Surrogate-model predictions

Calculations on S migration by the vacancy mechanism in SiC (P63mc) (4H, on C's site, paired with a vacancy of C, charge -1) with ML-predicted r2SCAN yield a kinetic barrier to long-range diffusion of 3.7 eV.

With ML-estimated r2SCAN, we obtain for Si migration by the interstitial mechanism in GaN (P63mc) (wurtzite, charge 0) a kinetic barrier to long-range diffusion of 1.13 eV.